| compound | space group | case | theory | remark | result |
|---|---|---|---|---|---|
| IrGe | Pnma | Ge and Ir on each other's sites, charge: 0 | ML-DFT (r2SCAN) | - | antisite pair formation energy (nearby sites) 2.76 eV |
| BaRu₄Si₄ | P4₂/n | - | ML-DFT (r2SCAN) | - | ΔE_f -0.59 eV per atom |
| MgSe0.25Te0.75/InAs0.75P0.25 on In0.0125Al0.9875As(001) | - | - | ML-HSE06 + SOC | this method failed a lab check | valence band offset ΔE_v (positive if lower in InAs₀.₇₅P₀.₂₅) -0.57 eV |
| Y3O3BrF2 | P-3m1 | - | ML-DFT (r2SCAN) | - | elastic shear modulus 31.7 GPa |